These calculated values have been blurred a little, so none is exact

Q: What does approximate HSE06 give for La on Zr's site next to Mg on Hf's site in HfZrO4 in Pc (an ordered alloy) (remark: the host may rearrange around La_Zr–Mg_Hf(+1); the host may rearrange around La_Zr–Mg_Hf(0))?
A: The (0/1+) thermodynamic transition level above the valence band edge is 0.32 eV.

Q: What does approximate HSE06 give for interstitial Cu in monoclinic HfO2?
A: The (2+/3+) thermodynamic transition level above the valence band edge is 1.09 eV.

Task: estimate the approximate r²SCAN result for Ca interstitial migration in SeZn (q = +2).
Answer: 3D migration barrier 1.61 eV

Task: estimate the approximate HSE06 result for a defect pair of N incorporated on the O sublattice and P incorporated on the Si sublattice in zircon (O4SiZr) (remark: N_O–P_Si(+6) may not be converged; N_O(+5) can rearrange into a lower defect; N_O(+5) may not be converged; the host may rearrange around N_O(+5)).
Answer: pair binding energy (energy released on pairing) for p-type limit, EF = Ev -2.32 eV

Q: What does approximate HSE06 give for Al on Si's site next to Al on Si's site in Si2N2O in Cmc21?
A: The pair binding energy (energy released on pairing) for (Al_Si-Al_Si)^{1-} formed from Al_Si^{1-} + Al_Si^{0} is 0.27 eV.

Task: estimate the approximate HSE06 result for a defect pair of Sc incorporated on the Al sublattice and an Al monovacancy in AlN (remark: Sc_Al–v_Al can rearrange into a lower defect; v_Al can rearrange into a lower defect).
Answer: pair binding energy (energy released on pairing) for neutral defects -0.43 eV

Q: What does approximate r²SCAN give for the Al–vacancy pair moving on the Zn sublattice in OZn (q = -1)?
A: The energy barrier for migration within the (0 0 1) plane is 1.96 eV.

Q: What does approximate HSE06 give for La on Hf's site next to Ti on Hf's site in HfSiO4 in I41/amd?
A: The pair binding energy (energy released on pairing) for EF = Ev + Eg/2 is -0.15 eV.

Task: estimate the approximate HSE06 result for a defect pair of Sc incorporated on the Ga sublattice and interstitial F in GaN (remark: Sc_Ga–F_i can rearrange into a lower defect; F_i can rearrange into a lower defect).
Answer: pair binding energy (energy released on pairing) for (Sc_Ga-F_i)^{1-} formed from Sc_Ga^{0} + F_i^{1-} 0.92 eV

Q: What does approximate HSE06 give for Si on B's site next to a vacancy of B in cubic BAs in F-43m?
A: The pair binding energy (energy released on pairing) for neutral defects is 2.09 eV.

Q: What does approximate r²SCAN give for the Sc–vacancy pair moving on the Cd sublattice in CdTe (q = -1)?
A: The 3D migration barrier is 1.06 eV.

Q: What does approximate HSE06 give for the Sn–vacancy pair moving on the Ti sublattice in O2Ti in I4_1/amd (anatase, q = -4) (remark: The r2SCAN search in 96 sites also met a path whose top is at only about 2.1 eV)?
A: The 3D migration barrier is 2.89 eV.

Task: estimate the approximate r²SCAN result for the Ge–vacancy pair moving on the Si sublattice in Si2Ti in Fddd (C54).
Answer: migration energy along [3 -1 0] 0.47 eV

Q: What does approximate HSE06 give for a defect pair of Ca incorporated on the Zr sublattice and Ta incorporated on the Zr sublattice in monoclinic O2Zr (remark: the host may rearrange around Ca_Zr–Ta_Zr(+1); the host may rearrange around Ca_Zr(0))?
A: The pair binding energy (energy released on pairing) for (Ca_Zr-Ta_Zr)^{1+} formed from Ca_Zr^{0} + Ta_Zr^{1+} is -0.13 eV.

Task: estimate the approximate HSE06 result for a defect pair of interstitial C and interstitial N in 4H-CSi in P6_3mc (remark: N_i can rearrange into a lower defect).
Answer: pair binding energy (energy released on pairing) for neutral defects 3.64 eV

Task: estimate the approximate HSE06 result for Pt on Si's site next to Sn on Si's site in diamond cubic Si in Fd-3m.
Answer: pair binding energy (energy released on pairing) for (Pt_Si-Sn_Si)^{2+} formed from Pt_Si^{2+} + Sn_Si^{0} 0.11 eV